Estimated by a model fitted to DFT

HfO2 (Pca21), first-neighbour pair formed by the W_Hf substitutional defect and one W atom in place of a host Hf atom; ML-estimated HSE06 (remark: shallow levels aren't counted); ε(+4/+3) − E_V 2.66 eV